# Machine-learning estimates for known or invented materials

| Formula | Functional | Valence band offset (WS2 relative to Cu3NbSe4) [eV] |
|---|---|---|
| WS2 (0001) (P6_3/mmc)/Cu3NbSe4 (110) (P-43m) heterojunction, fit 2 | ML-r2SCAN+rVV10 with HSE06 band edges | -0.44 |